Estimates for ideal, clean interfaces

formula; functional; remark; work of separation per unit area [J m-2]
P-4m2 AlInP2(100) [zincblende (110)] on Pm-3m BaSnO3(110); ML-estimated r2SCAN+rVV10; -; 1.99
Fm-3m Al(110) covered by P6_222 NbSi2(10-11); ML-estimated r2SCAN+rVV10; -; 2.48
I4/mmm In(001) covered by Fm-3m Ni(100); ML-estimated r2SCAN+rVV10; -; 2.81
P2/c ScNbO4(110) covered by P6_3/mmc Ti2GaN(0001); ML-estimated r2SCAN+rVV10; this method failed a lab check: work of separation; 2.76
F-43m GaAs(100) covered by Pm-3m PrCd(110); ML-estimated r2SCAN+rVV10; this method failed a lab check: work of separation; 1.96
P-3m1 Nd2O2S(0001) covered by Fm-3m Al(110); ML-estimated r2SCAN+rVV10; this method failed a lab check: work of separation; 1.07
R-3m CaCN2(01-12) covered by Fm-3m GdSb(100); ML-estimated r2SCAN+rVV10; this method failed a lab check: work of separation; 0.77
Pmmn Cu3Al(100) covered by Fm-3m Al(111); ML-estimated r2SCAN+rVV10; -; 2.56